We used a machine-learned model to estimate what the named method would give for every value below; these are not calculations or measurements. Some random noise has been added.

Evaluating the segregation energy (dopant energy at the best interface site minus that inside the semiconductor) for the Ga-on-Si substitution at the interface of silicon(100) with an overlayer of lutetium (hcp) (remark: an idealized interface) with estimated r2SCAN gives -1.1 eV.
Estimated r2SCAN puts the interfacial segregation energy for an interface between thallium and germanium(110) containing Ti at an interstitial site (remark: an idealized interface) at -1.70 eV.
The value we adopt for the estimated r2SCAN dopant segregation energy (positive if the dopant prefers the semiconductor interior to every interface site) of the H_i defect at an interface site in the HfZn₂ (relaxed from COD 7221109)/silicon(100) stack (remark: an idealized interface) is -1.1 eV.
Within estimated r2SCAN, the bulk-to-interface transfer energy (dopant energy at the best interface site minus that in the semiconductor) for the dinickel germanide/silicon(110) interface with the P-on-Si substitution (remark: an idealized interface) comes to -0.7 eV.
In this work, the interfacial segregation energy (energy at the preferred interface site, taking the semiconductor interior as zero) for an interstitial O atom at the germanium(110) face beneath a layer of sodium (remark: an idealized interface) at the estimated r2SCAN level is -2.38 eV.
The segregation energy (best interface site versus semiconductor bulk, negative values favour pile-up) for S occupying one Si site at the interface that silicon(100) forms with vanadium digermanide (remark: an idealized interface), according to estimated r2SCAN, is -2.33 eV.
As for one Pt atom in an interstitial position at the interface between tungsten (bcc) and silicon(100) (remark: an idealized interface), the bulk-to-interface transfer energy (dopant energy at the best interface site minus that in the semiconductor) with estimated r2SCAN comes out at about -2.4 eV.
[estimated r2SCAN] The interfacial segregation energy (energy at the preferred interface site, taking the semiconductor interior as zero) for the Fe interstitial located at the germanium(110)/scandium (hcp) boundary (remark: an idealized interface) is -3.0 eV.
The estimated r2SCAN prediction for the dopant segregation energy of one Sb atom in place of a host Ge atom at the interface that germanium(100) forms with nickel germanide (remark: an idealized interface) is -1.4 eV.
The segregation energy (best interface site versus semiconductor bulk, negative values favour pile-up) obtained with estimated r2SCAN for interstitial vanadium at an interface site in the erbium/silicon(111) stack (remark: an idealized interface) is -1.2 eV.
